## C₉H₇BrCuN₃O₂ (110) surface (P1̄), from the bulk band edges
ML-HSE results
ionization potential: 5.43 eV

## amorphous aluminum titanium hafnium lanthanum oxide (Ti/(Al+Ti+Hf+La) = 0.17, Hf/(Al+Ti+Hf+La) = 0.09, La/(Al+Ti+Hf+La) = 0.04)
ML-r2SCAN+rVV10 results
remark: a learned potential made the glass
Young's modulus: 148 GPa

## MnGeO₄ (Pmn2₁)
ML-r2SCAN+U results
shear modulus: 141 GPa

## LuRh₂(100) (Fd3̄m) contact to SrTe(100) (Fm3̄m)
ML-r2SCAN+rVV10 with HSE06 band edges results
remark: this method failed a lab check
electron barrier: 0.66 eV

## neodymium tantalum oxide (NdTaO₄) (P2/c), neutral V(O), at the O-rich extreme
ML-r²SCAN results
defect formation energy: 6.28 eV

## Zr2Cu8AgAu (P1)
ML-GGA-PBEsol results
bulk modulus: 161 GPa

## intermetallic Ba₁₅Ga₁₅Sn₂Au₃ (P2)
ML-r²SCAN results
energy of formation: -0.60 eV per atom

## chalcopyrite LiAlTe₂, interstitial lithium diffusion, ion charge: 1, path: the easiest
ML-HSE06 on a learned potential's paths results
migration barrier: 0.32 eV

## InSbSi₂Te₆ (R3)
ML-r2SCAN+rVV10 results
bulk modulus: 25.4 GPa

## Cu(BF4)F (C2/c), at 300 K
ML-r²SCAN results
isotopically pure lattice thermal conductivity: 1.45 W/(m K)

## YFe10Ge2 (I4/mmm), (100) surface
an ML model of the study of adsorption in HSE06 (starting from r2SCAN's structures) results
adsorption energy of H by HSE06: -0.91 eV

## F-43m NdPdBi(110) on Fm-3m CaO(100)
ML-r2SCAN+rVV10 results
remark: this method failed a lab check
work of separation: 0.75 J/m²

## amorphous silicon aluminum calcium oxide (Al/(Si+Al+Ca) = 0.27, Ca/(Si+Al+Ca) = 0.17)
ML-r2SCAN with HSE06's shift results
remark: a learned potential made the glass; this method failed a lab check
predicted Tauc gap: 6.67 eV

## ζ-Fe2N-type Mo₂C(110)/Cu(111) interface
ML-r2SCAN+rVV10 results
remark: this method failed a lab check
work of separation: 3.41 J/m²

## interface between crystalline Ti₃CdC₄ and Al₂O₃
ML-r²SCAN results
remark: a learned potential made the glass
unrelaxed work of separation: 2.26 J/m²

## HfAl3 on AlN(0001)
ML-r2SCAN with HSE06 band edges results
remark: this method failed a lab check
electron barrier: 2.61 eV